Estimates, from a fitted model

# ML-estimated thermal conductivity k [W/(m K)]; ML-estimated Debye temperature θ_D [kelvin]; ML-estimated volume per atom [Å^3]
ErMg2Sb2: 3.0 261 27
Sr6Yb2Si4O17 (#194): 3.3 453 13.8
Sc0.77Yb1.23Si2O7: 4.3 541 12.1
Ca9Ga4Fe2Sn3S11: 1.0 304 22
Cs3K9Ti3I2O11: 0.9 222 24
Mg2Ge0.56Si0.44: 4.0 514 22
InAs0.2Si0.8Te3: 0.59 165 32
DySi2HO6: 2.7 497 11.5
Tb4ZrO8: 2.0 431 14.0
MoAu6OF4: 1.0 127 16.2
Mg0.3Sr0.7SiN2Yb0.02O0.03: 4.8 586 12.7
CaYb2Bi2: 1.5 165 32
F-43m CaSbYb: 1.5 209 32
Zn(InO2)2: 12 431 12.6
KYAg9As3Se11: 0.21 160 24
Ca4LuB3O10: 2.6 495 12.3